formula  space group  system  method  remark  result
tetragonal barium titanium sulfide Ba$_{3}$TiS$_{5}$  I4/mcm  substitutional Ga on the Ti site (GaTi)  ML-HSE  further charges may be stable  acceptor ionization energy (0/-) 0.17 eV
tetragonal zirconium cobalt lead selenide Zr$_{6}$Co$_{6}$Pb$_{2}$Se  I$\bar{4}$  neutral missing Zr atom (VZr), in the zirconium-rich limit  ML-r²SCAN  -  E$_{f}$ 3.25 eV
triclinic SrCa$_{3}$La$_{2}$Sb$_{2}$S$_{12}$  P1  -  ML-r²SCAN  -  hole effective mass 1.81 m0
Zr in Ru at 850 K  -  -  ML-r²SCAN  -  free energy of solute segregation to grain boundaries -0.61 eV
tetragonal Fe-Zn compound Fe$_{8}$Zn  I4/mmm  -  ML-r²SCAN  -  average linear thermal expansivity at T = 300 K 12.5 10⁻⁶/K
glassy 70SnO$_{2}$–18.9GeO$_{2}$–6.1Ga$_{2}$O$_{3}$–5Al$_{2}$O$_{3}$ (mol%)  -  -  ML-r2SCAN+rVV10  a learned potential made the glass  formation energy per atom -1.86 eV per atom
calcium in copper at 500 K  -  -  ML-r²SCAN  -  free energy of solute segregation to grain boundaries -1.39 eV
orthorhombic Zr-V compound Zr$_{2}$V  Cmcm  -  ML-r²SCAN  -  plasma frequency ω$_{p}$ 2.55 eV